Estimates from a network trained on simulations for materials that may not exist

La2EuScNi14 (Cmc21)
functional: ML-r2SCAN
predicted band gap Eg: 0.00 eV

C3H8N10O4 (P-1), N vacancy hopping, ion charge: 3, path: the easiest
functional: ML-HSE06 on a learned potential's paths
diffusion energy barrier: 0.99 eV

Cu3GeTa3O11 (R-3c)
functional: ML-r2SCAN+U+rVV10
bulk modulus B0: 230 GPa

RuB2/O-terminated diamond(001) interface
functional: ML-r2SCAN with HSE06 band edges
remark: this method failed a lab check
n-type Schottky barrier height: 3.09 eV

Ba2Ta2O7 (Cmcm)
functional: ML-r2SCANh
remark: without LO-TO splitting
highest optical phonon frequency at Γ: 884 cm^-1

amorphous Sb30Si12Te37Se21
functional: ML-r2SCAN+D3
remark: a learned potential made the glass
formation energy per atom: -0.09 eV/atom

NiIr3Pt4 (Cm)
functional: ML-HSE06
predicted band gap Eg: 0.00 eV

glassy 52.6ZnO–44.3SnO2–3.1Al2O3 (mol%)
functional: ML-r2SCAN+rVV10
remark: a learned potential made the glass
ρ: 6.05 g/cm³

interface of GaAs0.125Sb0.875 with In0.3125Al0.6875P, strained to AlAs0.5625Sb0.4375 (001)
functional: ML-HSE06 with spin–orbit coupling
remark: this method failed a lab check
valence band offset of GaAs0.125Sb0.875 with respect to In0.3125Al0.6875P: 1.30 eV

interface of SrZr0.25Ti0.75O3 with K0.5Na0.5SbO3, strained to SrTiO3 (001)
functional: an ML model of a dielectric-dependent hybrid with spin–orbit coupling
remark: this method failed a lab check
valence band offset of SrZr0.25Ti0.75O3 with respect to K0.5Na0.5SbO3: 0.66 eV

GeMoCo6 (P-6m2)
functional: ML-r2SCAN
predicted band gap Eg: 0.00 eV

Ni23Ir8Pt3 (P-3m1)
functional: ML-r2SCAN
elastic shear modulus: 116 GPa

ReSc3 (Fm-3m)
functional: ML-r2SCAN
bare plasma frequency ωpl: 3.19 eV

LiNbRhIn (F-43m)
functional: ML-r2SCAN
hole effective mass: 0.51 mₑ

glassy In4S54Se42
functional: ML-r2SCAN with HSE06's shift
remark: a learned potential made the glass; this method failed a lab check
predicted optical band gap Eg from the Tauc plot: 1.77 eV

CdAl2SiAs4 (I-4), (213) face
functional: ML-r2SCAN+rVV10
E_surf: 0.95 J m-2